crystal; symmetry; system; method; mean electron mass [electron masses]
ScSbSe₃S; P1̄, #2; -; ML-r²SCAN+rVV10; 0.5
Cs₆Te₂Se; Immm, #71; -; ML-r²SCAN+rVV10; 0.4
LiNaSb₂Se₄; C2, #5; -; ML-DFT (r2SCAN); 0.27
NbPCl₁₀; P1̄, #2; -; ML-r²SCAN+rVV10; 4
ZnSbF₅; Cc, #9; -; ML-DFT (r2SCAN); 1.0
YAg2ScO4; P-3m1; -; ML-DFT (r2SCAN); 0.7
CaSrAsI; R3m, #160; -; ML-r²SCAN+rVV10; 0.4
AgCr₄Rb₈Cs₃Br₂₄; Pmmn, #59; -; ML-r²SCAN+U+rVV10; 6
Y3Ag4AsS8; R-3m; -; ML-DFT (r2SCAN); 0.3
Ca₂Ge₃O₈; C2/m, #12; -; ML-DFT (r2SCAN); 0.4
Li₂Si₂O₅; Pbcm, #57; -; ML-HSE06 with spin-orbit coupling where it matters, over all directions; 0.5
Cs2Dy3Cd3Cl17; P2/c; -; ML-r²SCAN+rVV10; 0.7
Ti₂Cu₂La₂Ca₂O₁₁; P4/mmm, #123; -; ML-DFT (r2SCAN); 1.0
Zn3CaN2Cl2; Cm; -; ML-DFT (r2SCAN); 0.3
Mn2Hg(PO3)2; R-3m; -; ML-DFT (r2SCAN); 0.7
Ca₂OBr₂; P2₁/m, #11; -; ML-DFT (r2SCAN); 0.5
magnesium indium fluoride (MgInF₃); Pm3̄m, #221; -; ML-DFT (r2SCAN); 0.4
LiCuI2; I-42d; -; ML-r²SCAN+rVV10; 0.3
FrSiCO₃F; P6̄m2, #187; -; ML-DFT (r2SCAN); 1.3
Ag₃Ta₂Na₃Se₄S₄; P1, #1; -; ML-DFT (r2SCAN); 1.9
InCrF5; Immm; -; ML-r²SCAN+U; 0.7
FrNa2Mg2Bi2Br13; P-3m1; -; ML-r²SCAN+rVV10; 0.8
TiCaSO₆; P312, #149; -; ML-DFT (r2SCAN); 1.5
thallium lead francium fluoride (TlPbFrF₆); P3̄1c, #163; -; ML-DFT (r2SCAN); 1.4
Be₆LiNaSi₃O₁₃; P2₁, #4; carriers: electrons; ML-HSE06 with spin-orbit coupling where it matters, over all directions; 0.5
Cs2SeOF4; Cmcm; -; ML-DFT (r2SCAN); 3
Fe₃Al₆S₈O₄; Aem2, #39; -; ML-r²SCAN+U; 12
TaIrSn; F-43m; -; ML-DFT (r2SCAN); 0.3
Be₈Li₂As₃P₃; P2₁2₁2₁, #19; -; ML-r²SCAN+rVV10; 0.4
Mo₃WSe₄S₄; P6̄m2, #187; -; ML-r²SCAN+rVV10; 0.6
Ni₂Eu₃Sb₃O₁₄; R3̄m, #166; -; ML-DFT (r2SCAN); 14
IrP₂O₇; P1̄, #2; -; ML-r²SCAN+rVV10; 9